# ML estimates for known or invented materials

Calculations on K2HgSnTeSeO2 [Cc] with ML-r2SCANh yield a static relative permittivity of 10.
With ML-r2SCAN meta-GGA, we obtain for Ac2 Ge2 O7 [P21/c, No. 14] a static relative permittivity of 13.
Calculations on Ag1 B1 I4 [Cmcm, No. 63] with ML-r2SCAN meta-GGA yield a static relative permittivity of 7.
With ML-r2SCAN and r2SCAN+rVV10, we obtain for Bi8 K2 Se13 [C2/m, No. 12] a static relative permittivity of 59.
Calculations on Ca1 Ga2 O4 [P21, No. 4] with ML-r2SCAN meta-GGA yield a static relative permittivity of 10.
Calculations on Ge3TiNb4O12N4 [P1] with ML-HSE06 hybrid DFT yield a static relative permittivity of 22.
With ML-r2SCAN meta-GGA, we obtain for Cd1 O4 Sc2 [Cmcm, No. 63] a static relative permittivity of 25.
With ML-HSE06 hybrid DFT, we obtain for Al2 O7 Si2 [P-31m, No. 162] a static relative permittivity of 7.
With ML-r2SCAN meta-GGA, we obtain for Rb2 S6 Sc2 Zr1 [P-42m, No. 111] a static relative permittivity of 15.
Calculations on NbWO4 [P2/c] with ML-r2SCAN+U, with HSE06's ε∞ yield a static relative permittivity of 21.
With ML-r2SCANh, we obtain for Mo4 O9 Sr1 [Fm-3m, No. 225] a static relative permittivity of 18.
With ML-r2SCAN and r2SCAN+rVV10, we obtain for HfTlInI6 [P21/c] a static relative permittivity of 14.
Calculations on Ag2 O6 Sb1 V1 [Pmn21, No. 31] with ML-r2SCAN meta-GGA yield a static relative permittivity of 15.
With ML-r2SCAN meta-GGA, we obtain for Ba1 O13 S4 [C2/c, No. 15] a static relative permittivity of 5.9.
With ML-r2SCAN meta-GGA, we obtain for Ca4 O12 S1 Sc6 [I-43m, No. 217] a static relative permittivity of 15.
Calculations on ScO2 [Pa-3] with ML-r2SCAN meta-GGA yield a static relative permittivity of 15.
Calculations on Cu4 F32 In3 Mo8 Na1 [C2/c, No. 15] with ML-r2SCAN meta-GGA yield a static relative permittivity of 10.
Calculations on K2AgNbSe4 [Fddd] with ML-HSEsol yield a static relative permittivity of 8.
Calculations on Nb9 O33 Rh7 [C2/m, No. 12] with ML-r2SCAN+U yield a static relative permittivity of 22.
With ML-r2SCAN+U and HSE06, we obtain for Gd5 O12 V2 [C2, No. 5] a static relative permittivity of 18.
With ML-r2SCAN meta-GGA, we obtain for Ti3Al2CrGa2Cu3Se14 [P21/c] a static relative permittivity of 16.
Calculations on Al4 La2 O15 Ra6 [Cc, No. 9] with ML-r2SCAN meta-GGA yield a static relative permittivity of 24.
With ML-PBE0, we obtain for SrCl2 [P213] a static relative permittivity of 9.
Calculations on O4 Pb1 Ti1 [I213, No. 199] with ML-r2SCAN meta-GGA yield a static relative permittivity of 22.